Predictions of a model fitted to DFT for real and hypothetical materials.

monoclinic MnAuCl6(101) surface in C2, no. 5 by ML-r²SCAN+rVV10 -> surface energy 0.2 J/m^2
tetragonal AcIrI(100) surface in P4/nmm, no. 129 by ML-r2SCAN -> surface energy 0.3 J/m^2
triclinic Sc3PaTe6 in P-1, no. 2 by ML-r²SCAN+U -> CBM effective mass 1.3 m_0
hexagonal Ti7B5S4(11-21) surface in P-6, no. 174 by ML-r2SCAN -> electron work function 3.8 eV
amorphous Al62Si34La4 oxynitride with 15% N by an ML model of a learned potential -> mass density 3.0 g/cm3
film of Li(110) on NaF(100) by ML-r²SCAN+rVV10 (remark: this method failed a lab check) -> interface separation energy 0.3 J/m^2
crystalline Zr3PtC4/a-Al2O3 interface by ML-r2SCAN (remark: a learned potential made the glass) -> unrelaxed W_sep 1.7 J/m^2
β-Al0.25In0.25Ga1.5O3/β-Al1.25In0.5Ga0.25O3 heterojunction, strained to β-Ga2O3 (010) by an ML model of a dielectric-dependent hybrid + SOC (remark: this method failed a lab check) -> CBO (β-Al1.25In0.5Ga0.25O3 relative to β-Al0.25In0.25Ga1.5O3) 0.4 eV